# ML estimates for known or invented materials

We ran ML-r2SCAN+rVV10 with HSE06 band edges on hafnium tritelluride (001) [P21/m] deposited on chromium nitride (100) [Fm-3m] (remark: this method failed a lab check) and found that its electron injection barrier is 0.8 eV.

We ran ML-r2SCAN+rVV10 on ScCo2Si2 (I4/mmm) and found that its bulk elastic modulus is 173 GPa.